ML estimates for known or invented materials.

crystal & symmetry & system & theory & remark & result \\
\hline
monoclinic GdMgB$_{5}$O$_{10}$ & P2$_{1}$/c & - & ML-r²SCAN & - & m$_{e}$* 48 m_0 \\
cubic MgRh$_{2}$S$_{4}$ & Fd$\bar{3}$m & Mg-on-S antisite defect & ML-HSE06 & further charges may be stable & acceptor ionization energy (0/-) 1.7 eV \\
monoclinic Zr$_{3}$Rh$_{2}$Au$_{4}$ & P2$_{1}$/m & - & ML-r²SCAN & - & ħω_p 3.0 eV \\
monoclinic YWO$_{4}$ & C2 & - & ML-r2SCAN+U and HSE06 & - & ion-clamped dielectric constant 5.0 \\
rhombohedral Tb$_{2}$H$_{4}$Te & R$\bar{3}$m & - & ML-r²SCAN & - & hole effective mass m$_{h}$* 0.26 m_0 \\
Nb$_{4}$O$_{5}$ (100) on Bi$_{2}$Te$_{2}$Se (0001) & - & - & ML-r2SCAN+rVV10 & this method failed a lab check & work of separation (WoS) 1.6 J/m^2 \\
BaWO3 & Pnma & - & ML-r²SCAN & - & hole effective mass m$_{h}$* 1.7 m_0 \\
tetragonal Ti$_{10}$PdMg$_{5}$ & I422 & - & ML-r²SCAN & - & bulk modulus B$_{0}$ 86 GPa \\
amorphous Zr59Si36Ti5 oxide & - & - & ML-r2SCAN+rVV10 & a learned potential made the glass & formation energy per atom (E$_{form}$) -3.4 eV/atom \\
tetragonal Cd$_{5}$OS$_{4}$ & I$\bar{4}$m2 & Mg dopant on a Cd site & ML-HSE06 & further charges may be stable & acceptor ionization energy (0/-) 2.4 eV \\
tetragonal Zn$_{4}$PtAg$_{5}$ & P4/mmm & - & ML-r²SCAN & - & ħω_p 7.8 eV \\
Lu8Zr17B2N14 & Pmn21 & - & ML-r²SCAN & - & mean linear CTE at 300 K 7 ppm/K \\
tetragonal La$_{2}$Nb$_{7}$Co$_{17}$ & P4/mmm & - & ML-r²SCAN & - & bulk modulus B$_{0}$ 146 GPa \\
tetragonal LiCoHgSiSe$_{4}$ & I$\bar{4}$ & - & ML-r²SCAN & - & directionally averaged lattice thermal conductivity κ$_{l}$ at 300 K for a monoisotopic composition (Peierls–Boltzmann equation, r2SCAN) 1.2 W/(m·K) \\
amorphous Co81B11C8 & - & - & ML-r²SCAN & a learned potential made the glass & gravimetric density 8.4 g/cc \\
Y$_{3}$Ti gate electrode on a-SiO$_{2}$ & - & - & ML-r²SCAN & a learned potential made the glass & W$_{sep}$ (unrelaxed) 3.6 J/m^2 \\